Task: estimate the ML-r²SCAN result for BaZn2Ga6 [P4/mmm].
Answer: states at Fermi level with spin-orbit coupling 0.319 per eV per atom